ML-r²SCAN+U+rVV10 predicts that SnZr2O4 in Pm-3m, cubic has a formation energy of -2.77 eV per atom.
ML-r²SCAN gives K2GeO3 in Cmc21, orthorhombic a formation energy of -1.93 eV per atom.